Rough figures, taken from calculations and perturbed at random.

For substitutional Cd on the Al, Ga or In site at the In0.5Al0.5As/In0.5Ga0.5As(001) heterointerface (1.44×10¹⁴ per cm²), the energy of partitioning from In0.5Ga0.5As into In0.5Al0.5As expected from approximate r2SCAN is 0.14 eV.
[approximate r2SCAN+rVV10] The work of separation per unit area for a film of TmTl(110) on RbCaF3(110) (remark: this method failed a lab check: work of separation) is about 1.03 J/m².
Note on a bilayer with HfS2 on top of In2Se3-oct (remark: this method failed a lab check: barrier for holes): valence-band offset (In2Se3-oct minus HfS2) with approximate r2SCAN+rVV10 with HSE06 band edges is about -0.2 eV.
When the Hg0.375Cd0.625S0.3125Se0.6875/In0.0625Al0.9375P0.125Sb0.875 heterojunction, (110) orientation, at the in-plane lattice constant of AlAs0.0625Sb0.9375 (remark: this method failed a lab check: barrier for electrons) is treated with approximate HSE06 + SOC, the conduction-band offset (In0.0625Al0.9375P0.125Sb0.875 minus Hg0.375Cd0.625S0.3125Se0.6875) is 1.28 eV.
Approximate HSE06 (0/−) defect level below the bottom of the conduction band for a silicon vacancy next to interstitial oxygen in β-silicon nitride (P63/m) (remark: v_Si–O_i(0) can rearrange into a lower defect; v_Si–O_i(-1) can rearrange into a lower defect; v_Si–O_i can rearrange into a lower defect): 4.52 eV.
Approximate r2SCAN+rVV10 predicts the work of separation per unit area for a film of AgGaTe2(110) on SrBi2O4(100) to be 0.11 J/m².
[approximate r2SCAN+rVV10 with HSE06 band edges] The conduction-band offset (Ta2O5 minus Sr2Si) for Ta2O5(111)/Sr2Si(100) is about 0.42 eV.
The approximate r2SCAN functional places the segregation energy from bulk Si for the Si0.75Ge0.25/Si(001) interface containing H interstitials (1.69×10¹⁴ per cm²) (remark: the alloy is an ordered stand-in) at 0.0 eV.
The approximate r2SCAN+rVV10 with HSE06 band edges Schottky barrier height for holes for a TaAs(103) contact on Sr2Ge(001) (remark: this method failed a lab check: a barrier's change between two metals on one substrate) is 0.59 eV.
Within approximate HSE06, the Eb for p-type limit, EF = Ev (positive means attraction) for F on O's site next to N on O's site in rhombohedral LaAlO3 (R-3c) comes to -0.37 eV.
Our approximate r2SCAN (Ansatz, on a learned potential's structure, coarse mesh) estimate of the segregation energy per defect for a Σ3(112) grain boundary in W with P in hole 1 is -1.33 eV.
